# Estimates from a network trained on simulations for known or invented materials (not calculations)

Calculations on Ag5ZnGa8 (space group I-4) with ML-r²SCAN yield a ratio of absorption cross-section to particle volume for a small sphere suspended in water at wavelengths of 400 to 700 nm of 7.83 μm²/μm³.
Calculations on RbGdS2 (space group R-3m) with ML-r2SCAN+rVV10 and r2SCAN yield an electron polaron effective mass of 0.89 m_0.
Calculations on Mn2Co2PtIrAl2 (space group P-4m2) with ML-r²SCAN yield a DOS spin polarization at E_F of 69 %.
Calculations on YFeRu6 (space group P4/mmm) with ML-r²SCAN yield a Poisson ratio of 0.330.
With ML-r2SCAN+rVV10, we obtain for tetragonal MoO2(101) deposited on TiGe2(111) a contact potential difference (CPD) of -0.87 eV.
Calculations on Zn(IO3)2 (zinc iodate) (space group P21) with ML-r²SCAN yield a largest thickness-shear coupling k² of 23.9 %.
With ML-r²SCAN, we obtain for CaRhIn2 (space group Cmcm) a R(650 nm) of 56.8 %.
With ML-r²SCAN, we obtain for La6TeO12 (space group R-3) a valence band DOS mass of 10.7 m_0.
With ML-r²SCAN, we obtain for Pt3Zn7ZrAl (space group P3m1) a ρ × λ (worst axis) of 28.5 ×10⁻¹⁶ Ω m².
Calculations on W3Mo2O15 (space group P21/m) with ML-r2SCAN+U yield a valence band DOS mass of 5.8 m_0.
With ML-r2SCAN shifted to the HSE06 gap, we obtain for RbZnBr3 (space group Pnma) a direct absorption coefficient at 589 nm of 0.0 per μm.
Calculations on GdMgCo3Ni (space group R3m) with ML-r²SCAN yield an imaginary dielectric function ε_2 (interband only) at 0.75 eV of 50.3.
Calculations on Pt8Al2Pb (space group Immm) with ML-r²SCAN yield a lowest Drude plasma frequency of 3.20 eV.
Calculations on YVNbSi2 (space group P4/nmm) with ML-r²SCAN yield a −ε′/ε″ (633 nm) of 0.00.
With ML-r2SCAN with spin–orbit coupling, we obtain for H19C8N5Cl6 (space group R3m) a r2SCAN gap with SOC of 4.21 eV.
Calculations on Pd2CuAg4 (space group C2/m) with ML-r²SCAN yield a longitudinal speed of sound of 4.05 km/s.